Neural-network predictions for known or invented materials (not simulated directly).

We ran ML-HSE06 on a learned potential's paths on Ir vacancy hopping in indium iridium oxide In2IrO5 (P-1) (ion charge: 2, path: the easiest) and found that its diffusion barrier is 2.52 eV.